Q: What does ML-r²SCAN with HSE06's shift give for melt-quenched amorphous La0.94Ti0.06O0.61N0.61 (remark: a learned potential made the glass; this method failed a lab check)?
A: The estimated band gap energy by the Tauc method is 2.68 eV.